Values estimated by a neural network for materials that may not exist:

We ran ML-r2SCAN on LaCrZn11 (C2/m) and found that its predicted bandgap is 0.00 eV.